Values estimated by a neural network for real and hypothetical materials:

Formula	Symmetry	System	Functional	Ionization energy [eV]
SiSeF₆	R-3, #148	(10-14) facet, from the bulk band edges	ML-DFT (r2SCAN)	8.32
iron molybdenum fluoride FeMoF₆	R-3, #148	(10-11) facet, from the bulk band edges	ML-r²SCAN+U	7.36
LiUO₃Cl	P2₁/m, #11	(1 0 0) facet, from the bulk band edges	ML-DFT (r2SCAN)	7.92
CdV2O6	P-1	(11-1) surface, from the bulk band edges	ML-r²SCAN+U	7.94
KGdCuO3	C2/m	(131) surface, from the bulk band edges	ML-DFT (r2SCAN)	4.16
C₄₀H₃₄N₄	P-1, #2	(1 -1 0) facet, from the bulk band edges	ML-DFT (r2SCAN)	4.93
Rb2TiO3	P212121	(010) surface, from the bulk band edges	ML-DFT (r2SCAN)	3.90
zinc cobalt sulfide ZnCoS₂	Pmc2₁, #26	(1 1 0) facet, from the bulk band edges	ML-hybrid DFT (HSE06)	6.68